Crystal & Space group & Case & Functional & Remark & Result \\
\hline
CO$_{3}$Ti$_{8}$(20$\bar{1}$) & C2/m, monoclinic & - & ML-DFT-r2SCAN & - & electron work function 4.01 eV \\
Y2NiBW27C14 & Pmmm & - & ML-DFT-r2SCAN & - & shear modulus μ 182 GPa \\
CaYAgS2Se & Cmcm & at 300 K & ML-r2SCAN+rVV10 & - & κ$_{lat}$ without phonon-isotope scattering 1.48 W/mK \\
MnGe2 & C2/m & neutral Mn vacancy, Mn-rich & ML-DFT-r2SCAN & - & formation enthalpy 1.00 eV \\
TbHg(110) [Pm$\bar{3}$m] on a MoO$_{3}$(100) [Pnma] substrate & - & - & ML-r2SCAN+rVV10 with HSE06 band edges & this method failed a lab check; 4f levels left out & electron Schottky barrier 0.17 eV \\
Pnma Sb2Se3(101) on P-62m TaN(11-20) & - & - & ML-r2SCAN+rVV10 & this method failed a lab check & interfacial work of separation 0.51 J/m2 \\
SbSiTe3 & R-3 & - & ML-r2SCAN+rVV10, quasi-harmonic to first order & - & r2SCAN-calculated average linear thermal expansivity at T = 300 K 11.8 10⁻⁶/K \\
I-42m Cu2ZnGeS4(001) on I-42d ZnSnP2(101) & - & - & ML-r2SCAN+rVV10 with HSE06 band edges & - & valence band discontinuity ΔE$_{v}$ (positive if higher in Cu$_{2}$ZnGeS$_{4}$) -0.17 eV \\